monoclinic TiNbMnRu (P2); ML-r²SCAN; predicted E$_{gap}$ 0.00 eV
Sc4AlCu2Ag (Amm2); ML-r²SCAN; predicted E$_{gap}$ 0.00 eV
triclinic Sr$_{4}$AlSiTe$_{3}$ (P$\bar{1}$); ML-r2SCAN+rVV10; predicted E$_{gap}$ 0.40 eV
hexagonal Lu$_{4}$C$_{2}$SBrCl (P6$_{3}$mc); ML-r²SCAN; predicted E$_{gap}$ 0.66 eV
HgAsSe4O (P-6); ML-r2SCAN+rVV10; predicted E$_{gap}$ 0.48 eV
monoclinic Ca$_{2}$Mg$_{4}$Ga$_{15}$Au$_{4}$ (C2/m); ML-r²SCAN; predicted E$_{gap}$ 0.00 eV
orthorhombic BaLaIrZn$_{2}$ (Pmmn); ML-r²SCAN; predicted E$_{gap}$ 0.00 eV
orthorhombic AgMgUS$_{4}$ (Imma); ML-r²SCAN; predicted E$_{gap}$ 0.92 eV
K10Hf5U3Mo2O30 (P-1); ML-r²SCAN; predicted E$_{gap}$ 1.98 eV
orthorhombic Ba$_{4}$ScMg$_{5}$ (Imma); ML-r²SCAN; predicted E$_{gap}$ 0.00 eV
rhombohedral SrP$_{4}$ (R$\bar{3}$m); ML-r²SCAN; predicted E$_{gap}$ 0.08 eV
tetragonal ScZr$_{2}$Ru (P4mm); ML-r²SCAN; predicted E$_{gap}$ 0.00 eV